Surrogate-model predictions

Formula; Theory; Remark; Result
bismuth(0001) on strontium oxide (110) (rock salt type); ML-predicted r2SCAN+rVV10; this method failed a lab check: a work of adhesion's change between two substrates; separation work 0.62 J/m^2
cadmium selenide (110) [F-43m] on sodium peroxide (10-10) [P-62m]; ML-predicted r2SCAN+rVV10; -; ideal work of separation (W_sep) 1.09 J/m^2